{"compound": "hexagonal Y3ZnAlS7", "space_group": "#173", "method": "ML-r²SCAN and HSE06", "abs(d_h) [pC/N]": 7.7}
{"compound": "monoclinic CaMg3Ti4O12", "space_group": "#5", "method": "ML-DFT-r2SCAN", "abs(d_h) [pC/N]": 5.4}
{"compound": "tetragonal Ti2ZrPt4Sb4", "space_group": "#121", "method": "ML-DFT-r2SCAN", "abs(d_h) [pC/N]": 0.0}
{"compound": "tetragonal BaCdSe2", "space_group": "#122", "method": "ML-r²SCAN+rVV10 and r²SCAN", "abs(d_h) [pC/N]": 0.1}